Predictions of a model fitted to DFT for known or invented materials (not simulated directly).

Q: What does ML-r2SCAN+U give for Cs$_{2}$VF$_{4}$ [I4/mmm] (at T = 300 K)?
A: The k$_{L}$ (no isotope scattering) is 2.39 W/m·K.